Predictions of a model fitted to DFT (not simulated directly):

## Sc3Mn4Ge4 [Immm]
ML-r2SCAN results
plasma energy ħω_p: 1.67 eV

## PdBi2/c-BN(110)
ML-r2SCAN results
interfacial energy: 3.63 J/m2

## SiO2/HfO2 (amorphous, oxide dipole layer with Ce/Mo = 50/50)
ML-r2SCAN results
remark: a learned potential made the glass; this method failed a lab check; the HfO2 is largely crystalline
threshold voltage shift ΔV_th: -0.477 V

## Co3Pt13Sc2 [Cmmm], (101) surface
ML-RPBE results
ΔE_ads(OH) at the RPBE level: -0.36 eV

## amorphous Si44Sr28Al21Nb7 oxide
ML-r2SCAN with HSE06's shift results
remark: a learned potential made the glass; this method failed a lab check
predicted band gap energy by the Tauc method: 5.08 eV

## Zr3Ni10Sn2O20 [R3c]
ML-r2SCAN+U results
remark: without LO-TO splitting
highest-frequency Γ mode without LO–TO splitting: 707 cm^-1

## KSbO(OH)4 [P-1], (001) surface
ML-r2SCAN results
VBM depth below vacuum: 6.43 eV

## ScIn2Sn [P4/mmm]
ML-r2SCAN results
shear modulus G: 17.4 GPa

## Sn9Sb6OSe2 [P1]
ML-r2SCAN results
shear modulus G: 14.5 GPa

## interface of β-(AlxIn1−x)2O3 (x = 0.75) with β-(InxGa1−x)2O3 (x = 0.125), strained to β-Ga2O3 (001)
an ML model of a dielectric-dependent hybrid+SOC results
remark: this method failed a lab check
CBO (β-In0.25Ga1.75O3 − β-Al1.5In0.5O3): -0.95 eV

## Bi3Al5O12 [Ia-3d], interstitial Sn
an ML model of the study of a defect (r2SCAN, against HSE06's band edges) results
remark: further charges may be stable
formation energy of the defect with the Fermi level at mid-gap, under growth conditions that favour it: 6.23 eV

## R-3 MgTiO3(0001) on I-42d CuAlSe2(103)
ML-r2SCAN+rVV10 results
remark: this method failed a lab check
work of separation W_sep: 0.82 J/m2

## ML MoSi2N4 supported on Cu(110)
ML-r2SCAN+rVV10 with HSE06 band edges results
remark: this method failed a lab check
Φ_Bn: 0.00 eV

## Ba3Zr4Ag6SnS16 [P-1]
ML-r2SCAN and r2SCAN+rVV10 results
electronic part of the relative permittivity (ε_el): 7.48

## Pd5MgP [P4/mmm], neutral palladium vacancy defect (Vac_Pd), Pd-rich
ML-r2SCAN results
defect formation energy: 1.35 eV

## (110)-oriented Ti3SbN surface [Imma]
ML-RPBE results
nitrogen adsorption energy calculated with the RPBE functional: -2.25 eV

## amorphous La61Mg39 oxynitride with 51% N
ML-r2SCAN results
remark: a learned potential made the glass
dielectric constant κ (static): 25.1

## Rh2Si/c-BN(001)
ML-r2SCAN with HSE06 band edges results
remark: this method failed a lab check
Φ_Bn: 3.39 eV

## Mn3AsN [P6_3/mmc]
ML-r2SCAN+rVV10 results
K_0: 93 GPa

## MnBr2·4H2O [P21/c]
ML-HSE06 results
electronic part of the relative permittivity (ε_el): 2.65

## Ba6SrZr(BO3)6 [R-3], gadolinium substitutional on barium (Gd_Ba)
ML-r2SCAN with HSE06 band edges results
remark: further charges may be stable; 4f levels left out
(+1/0) defect level above the top of the valence band: 4.82 eV

## CdSbP [C2], carbon substitutional on phosphorus (C_P)
ML-r2SCAN+rVV10 with HSE06 band edges results
remark: further charges may be stable
acceptor ionization energy (0/-1): 0.01 eV

## (100)-oriented Dy2Rh2Cd surface [P4/mbm]
ML-r2SCAN results
DFT-r2SCAN adsorption energy of atomic hydrogen: -0.65 eV

## amorphous Si40Ti34W15Y11 oxide
ML-r2SCAN+rVV10 results
remark: a learned potential made the glass
formation energy E_f: -3.01 eV/atom

## SnGe2O6 [Ibam], neutral O vacancy, O-rich
ML-r2SCAN results
defect formation energy: 3.05 eV

## (001)-oriented NaSr2SbTe surface [P4/nmm]
ML-r2SCAN+rVV10 results
VBM depth below vacuum: 3.69 eV

## Ba6Ti2Te8IrRu [C2/m]
ML-r2SCAN+rVV10 results
ΔE_f: -1.44 eV/atom

## amorphous Al57Cu43 oxide
ML-r2SCAN with HSE06's shift results
remark: a learned potential made the glass; this method failed a lab check
predicted band gap energy by the Tauc method: 3.87 eV

## SrCaO2 [I4_1/amd], lithium substitutional on strontium (Li_Sr)
ML-HSE06 results
remark: further charges may be stable
(+1/0) defect level above the top of the valence band: 0.34 eV

## amorphous Ge47Si14Te39
ML-r2SCAN+rVV10 results
remark: a learned potential made the glass
Young's modulus E: 39.5 GPa

## glassy 39.9Ta2O5·36.4SiO2·23.8MgO
ML-r2SCAN results
remark: a learned potential made the glass
predicted E_g including tail states: 3.76 eV

## (001)-oriented Ti3BiTe surface [P2_1/m]
ML-r2SCAN+rVV10 results
E_surf: 0.70 J/m2